Estimates, from a fitted model

# ML-estimated volume per atom [Å³]; ML-estimated shear modulus [GPa]; ML-estimated formation enthalpy [eV per atom]; ML-estimated thermal conductivity [W/(m K)]
As2 Cu1 Li1 Se4 is 22.6 15.7 -0.39 1.1
C3 O8 Sn1 is 13.38 16.2 -1.5 5.1
Co1 Dy1 P1 is 16.41 70 -1.1 5.2
AsH₁₀C₄Se₂I₃ is 17.02 4.60 -0.06 1.5
Cl2 Cu1 H4 O8 is 11.04 12.4 -0.46 1.5
GaH6C5NF2 is 10.32 6.0 -0.46 1.7
Nd₀.₅Sr₀.₅SnO₃ is 13.44 80 -2.7 2.9
F2 O9 Ti4 Zn2 is 11.05 62 -3.0 2.8
InSbTe3 is 31.4 13.9 -0.24 0.52
DyNi4Ge8 is 15.54 62 -0.39 15
Ag3 K1 Tb2 Te5 is 29.9 18.0 -1.0 0.62
EuH₆C₂SeCl₃ is 15.09 8.8 -0.8 1.3
Ba2Na2Ag6GeS8 is 23.1 17.4 -0.9 0.34
ZnB2O4 (I-42d) is 8.68 102 -2.5 14
Br1 O4 W1 Yb1 is 16.08 35.0 -2.7 2.9
Ce2 Cu9 Mg3 P7 is 15.65 49.3 -0.63 1.6
Ba1 Co1 F5 is 14.21 23.2 -3.1 1.6
Ca₂Lu₂Si₄H₂CO₁₆ is 11.66 47.1 -3.0 2.0
Ce1 Co5 Sn1 (P6₃/mmc) is 14.64 48.6 -0.24 10
B1 F2 I4 O4 is 20.1 11.2 -1.0 1.3
Ag2 S5 Sb1 Sc1 Zn1 is 20.9 23.0 -0.8 0.56
DyH6S2NO9 is 10.18 15.2 -1.5 1.0
BiH₆C₅SeCl₄ is 16.36 5.4 -0.22 1.3
AsH13C4SBr5N is 14.79 4.57 -0.30 1.1
Rb₃As₀.₇₅P₀.₂₅ is 41.9 5.7 -0.43 0.56
Cr1 K1 O6 V1 is 15.01 14.8 -2.1 2.0
MgPbCl6 is 26.0 9.8 -1.3 0.78
K1 O5 Si1 Ta1 is 14.00 59 -3.0 2.4
Pt2 W1 is 15.03 149 -0.28 37
Ba6Na2Mn2Mo2O17 is 13.97 59 -2.6 1.6
Br2 Mo1 O1 is 22.6 17.0 -1.2 3.3
MnH₇SC₃PO₅ is 10.70 12.3 -0.9 1.8